These calculated values have been blurred a little, so none is exact

GaN, Co interstitial [+1], wurtzite, unpaired electrons: 2 by approximate HSE06 -> migration barrier (within the (0 0 1) plane) 1.74 eV
α-Al2O3 (space group R-3c), first-neighbour pair formed by an interstitial Cu atom and N at a site normally held by O by approximate HSE06 -> energy released by the reaction N_O(0) + Cu_i(+2) → N_O–Cu_i(+2) 0.8 eV
monoclinic HfO2 (space group P21/c), single In atom replacing Hf next to a single La atom replacing Hf by approximate HSE06 (remark: the host may rearrange around In_Hf–La_Hf(+1); a lower state of In_Hf–La_Hf(+1) may be missing; the host may rearrange around In_Hf(+1)) -> binding energy (positive if they attract) (In_Hf(+1) + La_Hf(0) → In_Hf–La_Hf(+1)) 0.64 eV
α-quartz SiO2, F_i-H_i pair by approximate HSE06 (remark: F_i can rearrange into a lower defect) -> binding energy (positive if they attract) (F_i(-1) + H_i(+1) → F_i–H_i(0)) 2.72 eV
ZB GaAs, N on As's site next to Zn on Ga's site by approximate HSE06 -> binding energy, neutral complex from neutral partners 0.42 eV
HfZrO4 (space group Pc), Al on Zr's site next to Ta on Hf's site, an ordered alloy by approximate HSE06 (remark: some electrons of Al_Zr–Ta_Hf(-3) may be the host's own) -> transition level below conduction band (-2/-3) 0.71 eV
3C-SiC, B on Si's site next to P on Si's site by approximate HSE06 (remark: at or just beyond a band edge in HSE06) -> transition level above valence band (+1/0) 0.19 eV